Estimates for ideal, clean interfaces

Compound	Functional	Remark	Work of separation [J/m²]
β-Ta$_2$N(10$\bar{1}$0) grown on orthorhombic SrCaSi(001)	surrogate r2SCAN+rVV10	this method failed a lab check: work of separation	1.97
cubic V$_3$Sb(110) grown on cubic GaSb(110)	surrogate r2SCAN+rVV10	this method failed a lab check: work of separation	3.49
cubic TiRu(100) grown on tetragonal MnIr(112)	surrogate r2SCAN+rVV10	-	4.77
cubic FeS$_2$(100) grown on monoclinic BiO$_2$(100)	surrogate r2SCAN+rVV10	-	0.5
δ-NbN(100) grown on tetragonal Ba$_2$ZnN$_2$(110)	surrogate r2SCAN+rVV10	this method failed a lab check: work of separation	1.43
Tl(0001) on HfN(110) (rock salt structure)	surrogate r2SCAN+rVV10	this method has passed no lab check, and failed one on pairs that react	1.95
tetragonal FeNi(001) grown on A15 Nb$_3$Au(100)	surrogate r2SCAN+rVV10	-	4.31
P-6m2 MoP(10-10) on I4/mmm TaNi2(112)	surrogate r2SCAN+rVV10	-	4.2
cubic GeTe(111) grown on tetragonal Sr$_4$P$_2$O(101)	surrogate r2SCAN+rVV10	-	1.03
WC-type MoP(10$\bar{1}$1) grown on tetragonal V$_3$B$_2$(100)	surrogate r2SCAN+rVV10	-	4.52
tetragonal Nb$_3$Si(100) grown on orthorhombic GeAsSe(001)	surrogate r2SCAN+rVV10	this method failed a lab check: work of separation	2.12
cubic TiN(100) grown on cubic Nb$_3$Sn(100)	surrogate r2SCAN+rVV10	-	1.97
Si$_3$N$_4$(0001) (β-silicon nitride structure)/Y(0001) interface	surrogate r2SCAN+rVV10	this method failed its lab check	3.11
Pnnm CrB4(001) on C2/c CaGa4O7(100)	surrogate r2SCAN+rVV10	this method failed a lab check: work of separation	2.14
cubic HfC(100) grown on B2 HoRh(110)	surrogate r2SCAN+rVV10	-	2.5
MgTiO$_3$(10$\bar{1}$4) (ilmenite type)/Zr(0001) interface	surrogate r2SCAN+rVV10	this method failed a lab check: a work of adhesion's change between two substrates	2.06